AuCu<sub>2</sub>In<sub>4</sub>Mn in R3m; ML-r²SCAN; predicted band gap 0.00 eV